Mg2PdSe3 (Imm2) / ML-r2SCAN+rVV10 / shear modulus 13 GPa
Ti₁₁Y₅N₉(001) surface (Pmmm) / ML-PBEsol / work function 2.9 eV
Ti2Ge (P-62m), Ge and Ti on each other's sites, charge: 0 / ML-r2SCAN / energy to exchange two nearby atoms 3.7 eV
ScAg2Bi2 (P4/nmm), (102) surface / ML-r2SCAN / work function 4.1 eV
TaLi₃Se₄ (C2/c) / ML-r2SCAN+rVV10 / hole mass 0.8 m_e
Fe(NO3)2 (P21/c) / ML-HSE06 / electronic permittivity 2.9
Pna21 BeSiN2(100) on I4/mmm Ba2SnO4(001) / ML-r2SCAN+rVV10 (remark: this method failed a lab check) / work of separation 1.7 J/m²
CoSn₂(101) [I4/mcm] on Sr₃As₄(110) [Fdd2] / ML-r2SCAN+rVV10 with HSE06 band edges (remark: this method failed a lab check) / electron barrier 0.4 eV
YMg(100) [Pm3̄m] on Sr₂TiO₄(001) [I4/mmm] / ML-r2SCAN+rVV10 with HSE06 band edges (remark: this method failed a lab check) / electron barrier -0.1 eV
IrGa₇Cu₈O₁₆ (P1) / ML-r2SCAN (remark: without LO-TO splitting) / highest zone-center phonon 743 cm-1
NbAs(001) [I4₁md] on Al₂O₃(0001) [R3̄c] / ML-r2SCAN+rVV10 with HSE06 band edges (remark: this method failed a lab check) / electron barrier 3.6 eV
SmAuO3 (Pbcm), (100) surface / ML-r2SCAN (remark: 4f levels left out) / ionization potential 5.4 eV
Pbca HfO2(010) on P63mc PbI2(0001) [4H polytype] / ML-r2SCAN+rVV10 with HSE06 band edges / valence offset (film less substrate) -1.8 eV
Ca6VO8 (Fm-3m) / ML-r2SCAN+U and HSE06 / electronic permittivity 3.4
Mn₂C₃O₉ (P1̄) / ML-r2SCAN+U (remark: without LO-TO splitting) / highest zone-center phonon 1621 cm-1
ZnBaOSe (R3m), point defect V_Se / ML-HSE06 (remark: further charges may be stable) / transition level above valence band (+1/0) 1.9 eV
Mn₅OS₄ (I4̄) / ML-r2SCAN / electronic permittivity by r2SCAN 5.9
FeLuO₃ (Pnma), 300 K / ML-r2SCAN / isotopically pure lattice thermal conductivity 5 W/(m K)
C18H10N2SSe (Pmn21) / ML-r2SCAN+rVV10 (remark: without LO-TO splitting) / highest zone-center phonon 3180 cm-1
a-S₀.₆₄As₀.₂₃Ga₀.₀₉Si₀.₀₄ / ML-HSE06 (remark: a learned potential made the glass) / predicted gap without tail states 2.6 eV
GaPd₂ (I4/mmm) / ML-PBEsol / formation energy -0.6 eV/atom
CaO (P6₃mc), point defect Oᵢ / ML-r2SCAN with HSE06 band edges (remark: further charges may be stable) / transition level above valence band (+1/0) 0.4 eV
Al₂Cu₂Te₃S (C2), point defect V_Te / ML-HSE06 (remark: further charges may be stable) / transition level above valence band (0/-1) 1.3 eV
zinc-blende MgTe, point defect Al_Mg / ML-r2SCAN+rVV10 with HSE06 band edges (remark: further charges may be stable) / transition level above valence band (+1/0) 2.9 eV